# Values estimated by a neural network for possibly hypothetical materials (not simulated directly)

ML-DFT-r2SCAN gives WIn2Pt [#105] a plasma frequency of 4.2 eV.
ML-DFT-r2SCAN predicts that Sr2Ag4In3Al [#115] has a plasma frequency of 5.3 eV.
ML-DFT-r2SCAN gives Lu3V4Ga4Fe4Ru [#216] a plasma frequency of 1.6 eV.
ML-DFT-r2SCAN predicts that SmOsGe [#139] has a plasma frequency of 2.9 eV.
ML-DFT-r2SCAN predicts that LaY4Ni5 [#123] has a plasma frequency of 4.8 eV.
ML-DFT-r2SCAN predicts that SrBaGa6 [P4/mmm] has a plasma frequency of 4.5 eV.
ML-DFT-r2SCAN predicts that MnNi8Bi2 [#71] has a plasma frequency of 3.2 eV.
ML-DFT-r2SCAN predicts that Ta5Fe6Sc [#71] has a plasma frequency of 3.6 eV.
ML-DFT-r2SCAN gives Nb2PtN [#63] a plasma frequency of 4.1 eV.
ML-DFT-r2SCAN predicts that Pr3CoGe2 [#62] has a plasma frequency of 1.2 eV.
ML-DFT-r2SCAN predicts that Li6Al2Si [#164] has a plasma frequency of 4.2 eV.
ML-r2SCAN, from the Fermi surface predicts that Cu12Al3Si4 [#220] has a mean plasma frequency of 3.6 eV.
ML-DFT-r2SCAN gives Zr4TaAl3 [I4/mcm] a plasma frequency of 2.0 eV.
ML-DFT-r2SCAN predicts that ScUTe3 [#63] has a plasma frequency of 0.6 eV.
ML-DFT-r2SCAN predicts that Cu3AsSe2S2 [#5] has a plasma frequency of 1.2 eV.
ML-DFT-r2SCAN predicts that Ba6IrPtY2 [#146] has a plasma frequency of 1.5 eV.
ML-DFT-r2SCAN gives Mg5Si3 [#140] a plasma frequency of 3.4 eV.
ML-DFT-r2SCAN predicts that CrZn5 [Cmmm] has a plasma frequency of 5.1 eV.
ML-DFT-r2SCAN predicts that Nb9V3Si4Mo2 [P4/mmm] has a plasma frequency of 3.1 eV.
ML-r2SCAN+rVV10 gives Ta8Ga4Sb21As7 [Cmm2] a plasma frequency of 1.7 eV.
ML-r2SCAN+rVV10 predicts that Nb3ReTe4Os2Se8 [#31] has a plasma frequency of 0.9 eV.
ML-DFT-r2SCAN predicts that Hf7As2P2 [#44] has a plasma frequency of 2.6 eV.
ML-DFT-r2SCAN gives InGaPd5Pt [#10] a plasma frequency of 4.3 eV.
ML-DFT-r2SCAN gives Ti4Al3 [P2/m] a plasma frequency of 2.5 eV.